compound, space group, case, method, remark, result
SiO2(001) [I-42d] deposited on Ba3MgNb2O9(11-20), -, -, ML-r2SCAN+rVV10 with HSE06 band edges, -, ΔE_v (SiO2 relative to Ba3MgNb2O9) -1.71 eV
orthorhombic Ba3Ge2Bi2, #71, -, ML-r²SCAN, -, modulus of rigidity 15.8 GPa
orthorhombic LaSiN2 (010) surface, #64, -, ML-r²SCAN, -, surface energy 1.02 J/m²
In0.0625Al0.9375As0.4375P0.5625–AlGaAs (Al fraction 0.5) heterointerface (substrate: GaAs(001)), -, -, ML-HSE06 + SOC, this method failed a lab check, ΔE_v (In0.0625Al0.9375As0.4375P0.5625 relative to Al0.5Ga0.5As) -0.45 eV
glassy Si0.57Zn0.31Ga0.12O0.87N0.51, -, -, ML-r2SCAN+rVV10, a learned potential made the glass, Young's modulus 120 GPa
YScO3/BaZrO3 on YScO3(001), -, -, an ML model of a dielectric-dependent hybrid + SOC, this method failed a lab check, ΔE_v (YScO3 relative to BaZrO3) 0.41 eV
Ca4P2Te, I-42d, (100) surface, ML-r²SCAN, -, ionisation energy 4.31 eV
Y3GaO6(110)/MgGeN2(100) interface, -, -, ML-r2SCAN+rVV10, this method failed a lab check, work of separation per unit area 1.86 J/m²
monoclinic LiTa3O8 (001) surface, #14, -, ML-r²SCAN, -, ionisation energy 8.69 eV
CsGaO2, R-3m, "(01-15) surface, from the bulk band edges", ML-HSE, -, ionisation energy 4.64 eV
Al3Be in contact with a-Al2O3, -, -, ML-r²SCAN, a learned potential made the glass; this method failed a lab check, gate electrode EWF 3.65 eV
monoclinic Zn2MnWO6, #14, -, ML-r2SCAN+U, without LO-TO splitting, highest-frequency Γ mode without LO–TO splitting 817 1/cm